Estimated by a model fitted to DFT

ML-estimated HSE06 predicts that Sc on Zr's site next to interstitial Ni in monoclinic ZrO2 [P21/c] has a binding energy (positive if they attract) (Sc_Zr(-1) + Ni_i(0) → Sc_Zr–Ni_i(-1)) of 0.31 eV.